Estimates for ideal, clean interfaces

We ran ML-estimated r²SCAN+rVV10 on P4/mmm MnGa(001) on Cmcm ZrSi(010) and found that its work per unit area to separate the interface into two free surfaces is 3.21 J/m^2.
We ran ML-estimated r²SCAN+rVV10 on Rh (001) deposited on Li3PO4 (110) (lithiophosphate structure) (remark: this method failed a lab check: a work of adhesion's change between two substrates) and found that its reversible work per unit area to separate the interface into two free surfaces is 0.69 J/m^2.
We ran ML-estimated r²SCAN+rVV10 on MnAl (001)/CoAl (110) and found that its work per unit area to separate the interface into two free surfaces is 4.29 J/m^2.
We ran ML-estimated r²SCAN+rVV10 on TaP (103)/Sr3BiN (110) (remark: this method failed a lab check: work of separation) and found that its work per unit area to separate the interface into two free surfaces is 1.15 J/m^2.
When LaZn (100)/ZrB12 (111) is calculated with ML-estimated r²SCAN+rVV10, the work per unit area to separate the interface into two free surfaces is 4.18 J/m^2.
When Cs (100)/ScAuSn (100) is calculated with ML-estimated r²SCAN+rVV10 (remark: this method failed a lab check: work of separation), the work per unit area to separate the interface into two free surfaces is 0.99 J/m^2.
We ran ML-estimated r²SCAN+rVV10 on Au (111) deposited on B2O3 (01−11) (trigonal boria structure) (remark: this method failed a lab check: a work of adhesion's change between two substrates) and found that its reversible work per unit area to separate the interface into two free surfaces is 0.34 J/m^2.
When Mg (0001)/AlInP2 (001) [zincblende (100)] is calculated with ML-estimated r²SCAN+rVV10 (remark: this method failed a lab check: work of separation), the work per unit area to separate the interface into two free surfaces is 1.12 J/m^2.
When Nb (110)/SrNbO3 (100) is calculated with ML-estimated r²SCAN+rVV10, the work per unit area to separate the interface into two free surfaces is 2.39 J/m^2.
We ran ML-estimated r²SCAN+rVV10 on F-43m NiMnSb(110) on Cmcm HfGe2(021) and found that its work per unit area to separate the interface into two free surfaces is 2.05 J/m^2.
We ran ML-estimated r²SCAN+rVV10 on GaAs (110)/KNbO3 (010) and found that its work per unit area to separate the interface into two free surfaces is 0.96 J/m^2.
When P63/mmc LiO(10-10) on I-42d CuAlS2(101) is calculated with ML-estimated r²SCAN+rVV10, the work per unit area to separate the interface into two free surfaces is 0.31 J/m^2.
We ran ML-estimated r²SCAN+rVV10 on Pm-3m YbHg(100) on Fd-3m YNi2(100) and found that its work per unit area to separate the interface into two free surfaces is 2.71 J/m^2.
When Ta (100)/ZnSb2O6 (100) is calculated with ML-estimated r²SCAN+rVV10 (remark: this method failed a lab check: work of separation), the work per unit area to separate the interface into two free surfaces is 4.22 J/m^2.
When LaRh2 (111)/monoclinic MoO2 (10-1) is calculated with ML-estimated r²SCAN+rVV10, the work per unit area to separate the interface into two free surfaces is 2.4 J/m^2.
We ran ML-estimated r²SCAN+rVV10 on RhSi (100)/PdHg (101) and found that its work per unit area to separate the interface into two free surfaces is 2.47 J/m^2.
We ran ML-estimated r²SCAN+rVV10 on HfGeTe4 (010)/SrCl2 (110) and found that its work per unit area to separate the interface into two free surfaces is 0.16 J/m^2.
When Nb2Se3 (10-1)/B (11-20) is calculated with ML-estimated r²SCAN+rVV10 (remark: this method failed a lab check: work of separation), the work per unit area to separate the interface into two free surfaces is 1.63 J/m^2.
We ran ML-estimated r²SCAN+rVV10 on PdAs2 (110)/Pt (110) and found that its work per unit area to separate the interface into two free surfaces is 3.2 J/m^2.
We ran ML-estimated r²SCAN+rVV10 on NiAl (110)/TiO (201) and found that its work per unit area to separate the interface into two free surfaces is 2.32 J/m^2.
When ZnCr2O4 (100)/SrO (100) is calculated with ML-estimated r²SCAN+rVV10, the work per unit area to separate the interface into two free surfaces is 1.39 J/m^2.
When LiTl (110)/Fe (110) is calculated with ML-estimated r²SCAN+rVV10, the work per unit area to separate the interface into two free surfaces is 2.26 J/m^2.
When Fd-3m Pd13Te3(100) on Fm-3m Al(100) is calculated with ML-estimated r²SCAN+rVV10, the work per unit area to separate the interface into two free surfaces is 4.03 J/m^2.
When RuAl (100)/Ru (10-10) is calculated with ML-estimated r²SCAN+rVV10, the work per unit area to separate the interface into two free surfaces is 5.49 J/m^2.